{"formula": "amorphous 40.2MgO–41.4SiO2–18.3Ta2O5 (mol%)", "xc": "ML-r2SCAN with HSE06's shift", "remark": "a learned potential made the glass; this method failed a lab check", "estimated Tauc gap [eV]": 5.19}
{"formula": "amorphous Hf58Al27La15 oxynitride with 84% N", "xc": "ML-r2SCAN with HSE06's shift", "remark": "a learned potential made the glass; this method failed a lab check", "estimated Tauc gap [eV]": 3.02}
{"formula": "amorphous Sn57Al30In13 oxide", "xc": "ML-r2SCAN with HSE06's shift", "remark": "a learned potential made the glass; this method failed a lab check", "estimated Tauc gap [eV]": 2.69}
{"formula": "a-As29Se57S14", "xc": "ML-r2SCAN with HSE06's shift", "remark": "a learned potential made the glass; this method failed a lab check", "estimated Tauc gap [eV]": 1.62}